Surrogate-model predictions

cubic ThTe(110)/monoclinic Nb2O5(100) was studied in estimated r²SCAN+rVV10 (remark: this method failed a lab check: work of separation), where its work of separation equals 1.91 J/m².
Within estimated r²SCAN+rVV10, hexagonal Tl(0001)/hexagonal TaB2(10-11) is found to have a work of separation of 1.24 J/m².
Within estimated r²SCAN+rVV10, hexagonal Ti(10-10)/cubic HoTl(111) is found to have a work of separation of 2.94 J/m².
rhombohedral NiS(11-20)/cubic InTe(111) was studied in estimated r²SCAN+rVV10, where its work of separation equals 1.07 J/m².
Within estimated r²SCAN+rVV10, tetragonal CoPt(101)/trigonal SrMg2As2(10-11) (remark: this method failed a lab check: work of separation) is found to have a work of separation of 1.42 J/m².
hexagonal Zr(0001)/tetragonal CuPN2(100) was studied in estimated r²SCAN+rVV10 (remark: this method failed a lab check: work of separation), where its work of separation equals 4.28 J/m².
Within estimated r²SCAN+rVV10, monoclinic Nb6C5(11-1)/hexagonal SrPd5(11-21) is found to have a work of separation of 3.77 J/m².
P-3m1 CaMg2As2(0001) on Cmcm NaAlF4(010) was studied in estimated r²SCAN+rVV10, where its work of separation equals 0.56 J/m².